Machine-learning estimates, not calculations

wurtzite GaN (P63mc), P on N's site next to Y on Ga's site
functional: ML-HSE06
remark: shallow levels aren't counted
transition level above valence band (+5/+4): 0.04 eV

HfZrO4 (Pc), Ga on Hf's site next to Li on Hf's site, an ordered alloy
functional: estimated HSE06
remark: shallow levels aren't counted
transition level above valence band (-2/-4): 1.97 eV

In1 P1, pair made of an O atom occupying a P lattice site and a C interstitial
functional: ML-estimated HSE06
remark: shallow levels aren't counted
transition level above valence band (+1/0): 0.85 eV

Al1 N1, pair made of an As atom occupying a N lattice site and a Sn atom occupying an Al lattice site
functional: estimated HSE06
remark: shallow levels aren't counted
transition level above valence band (+1/-1): 4.29 eV

θ-Al2O3, pair made of a P atom occupying an Al lattice site and a Cr interstitial
functional: estimated HSE06
remark: shallow levels aren't counted
transition level above valence band (+2/+1): 3.57 eV

A-type La2O3, pair made of a Cl atom occupying an O lattice site and a Ti atom occupying a La lattice site
functional: estimated HSE06
remark: shallow levels aren't counted
transition level above valence band (+2/+1): 3.75 eV

α-quartz SiO2 (P3221), pair made of a Cd atom occupying a Si lattice site and a Ga atom occupying a Si lattice site
functional: ML-estimated HSE06
remark: shallow levels aren't counted
transition level above valence band (-1/-2): 2.93 eV

monoclinic Ga2O3, pair made of an As atom occupying an O lattice site and a Nb atom occupying a Ga lattice site
functional: ML-predicted HSE06
remark: shallow levels aren't counted
transition level above valence band (0/-1): 3.92 eV

quartz-type GeO2, pair made of a Ge vacancy defect and a vanadium interstitial
functional: surrogate HSE06
remark: shallow levels aren't counted
transition level above valence band (+2/+1): 0.84 eV

cubic Y2O3, pair made of a Sn atom occupying an Y lattice site and a Zn atom occupying an Y lattice site
functional: ML-HSE06
remark: shallow levels aren't counted
transition level above valence band (0/-2): 4.17 eV

O1 Zn1, pair made of a Ga atom occupying a Zn lattice site and a Mn atom occupying a Zn lattice site
functional: estimated HSE06
remark: shallow levels aren't counted
transition level above valence band (+2/+1): 0.45 eV

h-BN (P63/mmc), pair made of a Lu atom occupying a B lattice site and a Na interstitial
functional: ML-estimated HSE06
remark: shallow levels aren't counted
transition level above valence band (+1/0): 4.12 eV